Machine-learning estimates, not calculations

compound  symmetry  case  method  result
SiC  F-43m  substitutional W on the C sublattice diffusing with a C vacancy with charge +2, 3C  surrogate r2SCAN  diffusion barrier 5.78 eV
C  -  +1 state of As interstitial, diamond-cubic  ML-predicted r2SCAN  migration barrier 4.52 eV